Estimated by a model fitted to DFT

crystal & method & remark & result \\
\hline
trigonal Ti$_{2}$O (01$\bar{1}$1) on a trigonal CaMg$_{2}$Bi$_{2}$ (10$\bar{1}$1) substrate & ML-estimated r2SCAN+rVV10 & this method failed a lab check: work of separation & work of interfacial separation 1.2 J/m^2 \\
cubic Co (111) on a rhombohedral PdCoO$_{2}$ (01$\bar{1}$5) substrate & ML-estimated r2SCAN+rVV10 & - & work of interfacial separation 2.38 J/m^2 \\
orthorhombic LaRh (010) on a tetragonal Sr$_{3}$Ti$_{2}$O$_{7}$ (001) substrate & ML-estimated r2SCAN+rVV10 & this method failed a lab check: work of separation & work of interfacial separation 1.72 J/m^2 \\
AgMg (110) on top of Al-terminated LiAlO$_{2}$ (101) (γ-LiAlO2 structure) & ML-estimated r2SCAN+rVV10 & this method failed a lab check: a work of adhesion's change between two substrates & work of separation (WoS) 1.58 J/m^2 \\
Fm-3m Co(111) on Fddd RuGa2(111) & ML-estimated r2SCAN+rVV10 & this method failed a lab check: work of separation & work of interfacial separation 2.81 J/m^2 \\
I4/mcm Cr5B3(112) on P6/mmm Li3N(11-20) & ML-estimated r2SCAN+rVV10 & this method failed a lab check: work of separation & work of interfacial separation 3.25 J/m^2 \\
Sr (001) on top of Ta$_{2}$O$_{5}$ (110) (B-type pentoxide structure) & ML-estimated r2SCAN+rVV10 & this method failed a lab check: a work of adhesion's change between two substrates & work of separation (WoS) 1.84 J/m^2 \\
cubic Xe (100) on a cubic Cu$_{2}$O (111) substrate & ML-estimated r2SCAN+rVV10 & - & work of interfacial separation 0.25 J/m^2 \\